README: all listed values are machine-learned estimates of what the stated method would give and should not be cited as calculations or measurements. Some random noise has been added.

The short answer is that the surrogate r2SCAN relaxed adhesion energy (work per area to split the interface, minimized over which surface keeps the impurity) for the interface between Ir(111) and Ru-ended caesium chloride-type RuSi(111) containing 0.43 ML of O (remark: not checked against measurements) is 1.8 J/m2.
Going by surrogate HSE06, the neutral-pair binding energy (positive when the pair is more stable than its separate neutral parts) for a pair of adjacent defects in Ga2O3 (C2/m) comprising interstitial Cr and the Au_i defect should be 1.05 eV.
Going by surrogate r2SCAN, the interface segregation energy for the Mn_i defect where Cr (bcc) meets Si(111) (remark: an idealized interface) should be about -2.9 eV.
Within the surrogate HSE06 approximation, the binding energy (energy released when two neutral defects form a neutral pair) for an interstitial Nb atom directly beside an extra Ta atom between lattice sites in In0.5Ga0.5As, with In and Ga in alternate (001) planes (the real alloy is mostly random) takes the value 1.4 eV.
In this work, the relaxed separation work for a layer of Ni(001) on a substrate of PdCoO2(01-12) (delafossite structure) with 8.7 atoms of C per square nanometre sandwiched between them (remark: this method has passed no lab check, and failed one on pairs that react) at the surrogate r2SCAN+rVV10 level is 1.65 J/m2.
Surrogate r2SCAN puts the segregation energy per atom (most stable interface position minus a position inside the semiconductor) for interstitial N placed at the W-on-Ge(001) interface (remark: an idealized interface) at about -2.24 eV.
